KNa7Sr4Mg4(PO4)8 (P1) was studied in ML-r²SCAN, where its estimated band gap equals 5.84 eV.